A fitted model's guesses (not calculations).

tetragonal CaY4Cu4Zn (1 2 1) surface in #83 / an ML model of the study of adsorption in HSE06 (starting from r²SCAN's structures) / E_ads(O) from HSE06 -2.86 eV
tetragonal CsLa3Ni8Ge6As2 in #123 / ML-r2SCAN / predicted electronic band gap 0.00 eV
Bi2O2Te in I4/mmm, O on Te's site, in the growth that favours it most / ML-r²SCAN with HSE06 band edges (remark: further charges may be stable) / defect formation energy at mid-gap 1.21 eV
TiSn3O8 in P1, Ti vacancy / ML-HSE06 (remark: further charges may be stable) / transition level ε(1+/0) measured from the VBM 1.31 eV